# Values estimated by a neural network for possibly hypothetical materials

When CrIrRu (space group C2/m) is calculated with ML-DFT (r2SCAN), the bulk resistivity at room temperature is 20 μΩ cm. When cubic YN(100) grown on orthorhombic GdAlO3(110) is calculated with ML-r2SCAN+rVV10 (remark: this method failed a lab check), the work of separation is 1.3 J m-2. When a (11-20)-oriented surface of apatite-type Ba5Os3O15Cl is calculated with ML-DFT (r2SCAN), the surface energy per unit area is 0.4 J m-2. We ran ML-r2SCAN+rVV10 on ScO2 (space group P63/mmc) and found that its shear elastic modulus is 50 GPa. We ran ML-r2SCAN+rVV10 on amorphous Zn0.08As0.4Te0.52 (remark: a learned potential made the glass) and found that its Young modulus is 22 GPa. We ran ML-HSE06+SOC on the junction between InAlP (In fraction 0.625) and InGaAs (In fraction 0.125) grown on GaAs(001) (remark: this method failed a lab check) and found that its VBO (first layer − the second layer) is -0.7 eV. We ran ML-r2SCANh on Ba5Re3O15Cl (space group P63cm) and found that its clamped-ion dielectric permittivity ε(∞) is 3.4. We ran an ML model of the study of a defect (r2SCAN, against HSE06's band edges) on interstitial Si in MgMoO4 (space group C2/m) (remark: further charges may be stable) and found that its E_f(defect) at EF = (EV + EC)/2 for the most favorable chemical potentials is 2.9 eV. When hexagonal Cr2AlC(0001) grown on orthorhombic InS(010) is calculated with ML-r2SCAN+rVV10 (remark: this method failed a lab check), the work of separation is 3.2 J m-2. When cobalt arsenate (space group P21/c) is calculated with ML-r2SCAN+U (remark: without LO-TO splitting), the highest-frequency Γ mode without LO–TO splitting is 873 cm^-1. When a (112)-oriented surface of Rh4Co2SnAl (space group P4/mmm) is calculated with ML-DFT (r2SCAN), the DFT-r2SCAN adsorption energy of atomic hydrogen is -0.7 eV. We ran ML-BEEF-vdW, on RPBE's structures on a (111)-oriented surface of LiPd3 (space group Pm-3m) and found that its BEEF-vdW sulfur adsorption energy E_ads is -1.6 eV. We ran ML-r2SCAN+rVV10 on Ca2InCl5 (space group P21/c) and found that its hole effective mass is 3.1 mₑ. We ran ML-r2SCAN+rVV10 on Ba(110) in contact with Ta2Si(112) (remark: this method failed a lab check) and found that its work of separation is 1.9 J m-2. We ran ML-hybrid DFT (HSE06) on BiSnSbO6 (space group P42nm) and found that its clamped-ion dielectric permittivity ε(∞) is 4.6. When the (100) surface of La3BiO6 (space group I213) is calculated with ML-DFT (r2SCAN), the surface energy per unit area is 0.7 J m-2. When a vacancy on the Se sublattice (VSe) in LaInSe2 (space group Fd-3m) is calculated with ML-DD-RSH-CAM (remark: further charges may be stable), the (+/0) level relative to the valence band maximum is 0.9 eV. When Y2OBr3 (space group C2/m) (at T = 300 K) is calculated with ML-r2SCAN+rVV10, the isotopically pure κph is 3 W/mK. When Cd3BiAs2O8 (space group P-1) is calculated with ML-r2SCAN+U, the B0 is 58 GPa. When Y2ZnSb4 (space group P-4m2) is calculated with ML-r2SCAN+rVV10, the shear elastic modulus is 35 GPa. When a (101)-oriented surface of La5Y (space group Cmmm) is calculated with ML-DFT (r2SCAN), the surface energy per unit area is 0.8 J m-2. We ran ML-HSE06+SOC on the junction between SiGe (Ge fraction 0.875) and Si0.09375Ge0.8125Sn0.09375 grown on Ge(110) (remark: this method failed a lab check) and found that its VBO (first layer − the second layer) is -0.2 eV. We ran ML-DFT (r2SCAN) on amorphous TiSrLaOxNy (Ti:Sr:La = 81:13:6, O:N = 64:36) (remark: a learned potential made the glass) and found that its static relative permittivity εr is 30. We ran ML-DFT (r2SCAN) on PdCu2 (space group Immm) and found that its formation energy per atom is -0.1 eV per atom.